Co1 Ge3 Pd5 (space group Amm2) by ML-DFT (r2SCAN) → shear modulus 43 GPa
Hf1 Rb2 S5 Zn2 (space group Cmcm), vacancy on the sulfur sublattice by ML-r2SCAN+rVV10 with HSE06 band edges (remark: further charges may be stable) → charge-state transition level (0/1-) referenced to the VBM 2.3 eV
Im-3m Cr(110)/I4₁/a SrAu₂O₄(110) by ML-r2SCAN+rVV10 with HSE06 band edges (remark: this method failed a lab check) → n-SBH 1.2 eV
Hg3Mo2W (space group I-4m2), (001) surface by ML-DFT (r2SCAN) → E_ads of H₂O (r2SCAN) -0.1 eV
As1 Mg2 N3 (space group Cmc2₁), N–As antisite pair, charge: 0 by ML-DFT (r2SCAN) → energy cost of swapping two nearby atoms 7.5 eV
Re₃Lu on an amorphous Al₂O₃ substrate, with 4.5 O/nm² at the interface by ML-DFT (r2SCAN) (remark: a learned potential made the glass) → work of adhesion W_ad for rigid separation 3.1 J m-2
Cu2 F8 In1 (space group I422) by ML-hybrid DFT (HSE06) → predicted energy band gap 0.0 eV
Ba6 Co3 Ir1 Sc2 (space group Pmn2₁) by ML-r2SCAN+rVV10 → ΔE_f 0.0 eV atom⁻¹
YScPt2Ga2 (space group P-3m1) by ML-DFT (r2SCAN) → ΔE_f -1.2 eV atom⁻¹
Ge1 Hf1 Te4 (space group Cmc2₁) by ML-r2SCAN and r2SCAN+rVV10 → static dielectric constant ε_0 17
Br3 H3 N1 Sc1 (1-10) surface (space group P-1) by ML-DFT (r2SCAN) → surface formation energy 0.1 J m-2
Au1 Ge1 La1 Ru1 (space group P4/nmm) by ML-DFT (r2SCAN) → bulk modulus 101 GPa
amorphous P₂O₅-Al₂O₃-WO₃ (molar ratio 57:18.4:24.6) by ML-r2SCAN with HSE06's shift (remark: a learned potential made the glass; this method failed a lab check) → predicted optical gap E_opt from Tauc extrapolation 4.7 eV
P6₃/mmc Ti(0001)/R-3m B(10-11) by ML-r2SCAN+rVV10 (remark: this method failed a lab check) → W_sep 5.2 J m-2
Ba3 P4 Pd4 (space group Immm), neutral vacancy on the barium sublattice, Ba-rich conditions by ML-DFT (r2SCAN) → formation energy 4.0 eV
I-42d CuBS2(110) on Pnma LaFeO3(100) by ML-r2SCAN+rVV10 with HSE06 band edges → valence band offset of the film with respect to the substrate 1.8 eV
Li5 S8 Ti3 (space group R-3m), neutral vacancy on the titanium sublattice, Ti-rich conditions by ML-DFT (r2SCAN) → formation energy 5.2 eV
Nb2 O5 Sr2 (space group P-62m) by ML-DFT (r2SCAN) → predicted energy band gap 0.9 eV
GaAsP (P fraction 0.25)/AlGaAs (Al fraction 0.625) (substrate: GaAs(001)) by ML-HSE06+SOC (remark: this method failed a lab check) → conduction band offset of the second layer with respect to the first layer 0.2 eV
Ca2 O1 Se1 (space group Pmmn) by ML-DFT (r2SCAN) → isotopically pure average lattice thermal conductivity at 300 K (r2SCAN, BTE) 6 W/(m·K)
Im-3m Fe(100)/Fm-3m BaO(100), lattice match 2 by ML-r2SCAN+rVV10 (remark: this method failed a lab check) → W_sep 0.9 J m-2
amorphous SnO₂-In₂O₃-Ga₂O₃ (24.8 mol% In₂O₃ and 9.4 mol% Ga₂O₃, balance SnO₂) by ML-r2SCAN+rVV10 (remark: a learned potential made the glass) → ρ 6.6 g/cm^3
F5 Li1 Na4 (space group I4/m) by ML-r2SCAN+rVV10 → bulk modulus 58 GPa
NiAl(110)/LiCl(001) interface by ML-r2SCAN+rVV10 (remark: this method failed a lab check) → W_sep 0.2 J m-2